Ag5AlMg6 (space group Immm) was studied in ML-DFT-r2SCAN, where its volume per atom equals 18.1 Å3/atom. ordered Rb0.5Na0.5CaGa2AgAu (space group R3) was studied in ML-DFT-r2SCAN, where its λ_dip (reflectance) equals 552 nm.